crystal & symmetry & case & theory & remark & E_vac − E_VBM [eV] \\
\hline
tetragonal In₃GaAl₄As₈ & P4̄ & (101)-oriented surface & ML-r²SCAN & - & 5.3 \\
Li2O & Pnma & (010) surface & ML-r²SCAN & - & 4.5 \\
monoclinic BaCaAlF₇ & P2₁/c & (102̄)-oriented surface & ML-r²SCAN & - & 8.4 \\
CAsOF7 & P21/m & (101) surface & ML-r²SCAN & - & 10.1 \\
tetragonal SrWO₄ & I4₁/a & (001)-oriented surface & ML-r²SCAN & - & 7.5 \\
monoclinic Hf₂ZrO₆ & C2/c & (112̄)-oriented surface & ML-r²SCAN & - & 7.0 \\
hexagonal Be₃Ga₂N₄ & P6₃/mmc & (101̄0)-oriented surface & ML-r²SCAN & - & 5.0 \\
monoclinic BiAlO₃ & Cm & (101)-oriented surface & ML-r²SCAN+rVV10 & - & 6.1 \\
triclinic Ni₃Ta₂O₈ & P1̄ & (011̄)-oriented surface & ML-r²SCAN+U+rVV10 & - & 6.7 \\
monoclinic UH₈C₁₄O₆ & C2/m & (001)-oriented surface & ML-r²SCAN+rVV10 & - & 6.0 \\
C2H8INS & P21/c & (100) surface & ML-r²SCAN+rVV10 & - & 5.6 \\
rhombohedral MgTa₂O₆ & R32 & (011̄5)-oriented surface & ML-r²SCAN & - & 7.5 \\
rhombohedral Sc₂SF₄ & R3̄m & (101̄7)-oriented surface & ML-r²SCAN+rVV10 & - & 6.5 \\
rhombohedral TiGe₂N₄ & R3̄ & (112̄0)-oriented surface & ML-r²SCAN & - & 5.7 \\
orthorhombic As₂TeS₂ & Cmc2₁ & (310)-oriented surface & ML-r²SCAN+rVV10 & - & 5.3 \\
Na2HgZnI4 & I-42m & (110) surface & ML-r²SCAN & - & 6.0 \\
trigonal Tb₂MgS₄ & P31m & (101̄0)-oriented surface & ML-r²SCAN & 4f levels left out & 6.0 \\
MgTiO3 & R-3 & (0001) surface & ML-r²SCAN & - & 6.0 \\
tetragonal K₆LaAl₃Te₁₂ & I4/mmm & (110)-oriented surface & ML-r²SCAN+rVV10 & - & 3.8 \\
Ge3CuF6 & R-3 & (11-20) surface & ML-r²SCAN & - & 6.0 \\
orthorhombic Sr₂CuO₃ & Immm & (001)-oriented surface & ML-r²SCAN+rVV10 & - & 2.8 \\
monoclinic Sr₂AlGeP & P2₁/m & (103)-oriented surface & ML-r²SCAN+rVV10 & - & 3.4 \\
cubic ZrSnF₆ & Fm3̄m & (110)-oriented surface & ML-r²SCAN & - & 7.7 \\
monoclinic Ga₂Ge₂O₇ & P2₁/c & (102̄)-oriented surface & ML-r²SCAN & - & 8.3 \\